Please note that all values here are machine-learned estimates of the indicated method's results, not actual calculations or measurements. Some random noise has been added.

ML-predicted HSE06 capture energy (drop in energy on adding one neutral interstitial to the neutral cluster) for the B3V cluster in germanium after capturing interstitial Zn: about 4.52 eV.
Checked the ML-predicted HSE06 pair binding energy for a single W vacancy in monolayer WS2 after capturing the Ru adatom (remark: all defects neutral) and got 5.4 eV.
For reference, the ML-predicted r2SCAN dopant segregation energy (positive if the dopant prefers the semiconductor interior to every interface site) for the Ni interstitial located at the Si(001)/Ir (fcc) boundary (remark: an idealized interface) is -1.47 eV.
For a system consisting of fluorite CeO2 with the vanadium-on-Ce substitution sitting right next to an empty O lattice site (remark: all defects neutral), the ML-predicted HSE06 pair binding energy is 1.6 eV.
The ML-predicted HSE06 functional places the defect-pair binding energy (all species neutral, positive for attraction) for Si containing substitutional Al on the Si site and the Co_Si substitutional defect as nearest neighbours at 0.3 eV.
The ML-predicted r2SCAN result for the segregation energy per atom (most stable interface position minus a position inside the semiconductor) of Pd on Si(110) with Ru at an interstitial site at the interface (remark: an idealized interface) is about -1.96 eV.
The ML-predicted HSE06 pairwise binding energy for the nearest-neighbour pair of a single Hf interstitial and a single Ta atom replacing Ge in germanium (remark: all defects neutral) is about 1.78 eV.
The short answer is that the ML-predicted r2SCAN+rVV10 interfacial work of separation (both surfaces relaxed, impurity retained by the one that binds it more strongly) for the Sc(0001)/In2O3(110) (bixbyite structure) boundary decorated with an amount of S equivalent to 1.13 ML (remark: this method failed a lab check: a work of adhesion's change between two substrates) is 4.9 J/m2.
Note that the ML-predicted r2SCAN interfacial segregation energy for the Li interstitial at the interface between amorphous Ga2O3 and Si3Ge(001) (remark: an idealized interface; a learned potential made the glass) is -2.4 eV.
If you need the interstitial detachment energy (cost of moving the added interstitial far from the cluster, all species neutral) for the Ni interstitial added to a dopant-vacancy complex of composition Be3V in silicon, ML-predicted HSE06 gives 1.8 eV.
Entry for the vanadium interstitial added to a vacancy whose nearest neighbours include two In in Ge (Fd-3m) (remark: all defects neutral): ML-predicted HSE06 interstitial trapping energy = about 2.0 eV.
For a system consisting of a vacant site bordered by two Zn and one P in substitutional positions in germanium, the ML-predicted HSE06 total binding energy (energy released on assembling the neutral cluster from isolated neutral defects) is about 3.59 eV.
System: a vacancy with two Te and two Sb on neighbouring lattice sites in silicon; functional: ML-predicted HSE06; total neutral-cluster binding energy: 8.7 eV.
For a single Te atom replacing O adjacent to the Ta-on-In substitution in crystalline InGaZnO4, with Ga and Zn ordered in rows (remark: all defects neutral), we find the ML-predicted HSE06 binding energy to be -0.5 eV.
Result for Al substituting for Ge and one Be atom in place of a host Si atom in adjacent positions in the SiGe, ordered as zinc blende (the real alloy is random) lattice, ML-predicted HSE06 level, binding energy (cost of moving the two defects far apart, all species neutral): 0.3 eV.
ML-predicted r2SCAN segregation energy (minimum dopant energy over interface sites minus its energy within the semiconductor) for the Mn_i defect located at the SiGe(110)/Mo3Si boundary (remark: an idealized interface): about -2.4 eV.
